crystal & symmetry & case & method & remark & result \\
\hline
calcium metaphosphate (CaP2O6) & No. 12 & - & ML-HSE06 with spin-orbit coupling where it matters, over all directions & - & CBM effective mass 0.53 m_e \\
ScPd2O & Fm-3m & - & ML-PBEsol + SOC & - & electrical resistivity at 300 K 34.0 micro-ohm cm \\
La9Bi5O5 & No. 85 & (121) slab & ML-r2SCAN+rVV10 & - & workfunction 2.91 eV \\
Sr4Ca3YCu8 & P4mm & - & ML-r2SCAN & - & predicted band gap 0.00 eV \\
Cd2TiO4 & No. 227 & - & ML-DD-r2SCANH with spin-orbit coupling & - & predicted band gap 4.82 eV \\
La2GeTe4 & No. 12 & - & ML-HSE06 & - & predicted band gap 1.36 eV \\
a-Y2O3/Si insulator-semiconductor interface & - & - & ML-r2SCAN with hybrid band edges & a learned potential made the glass; this method failed a lab check & conduction-edge offset (barrier for electrons) 1.57 eV \\
Sb2Ge3S6 & No. 217 & - & ML-DD-RSH-CAM with spin-orbit coupling & - & predicted band gap 2.19 eV \\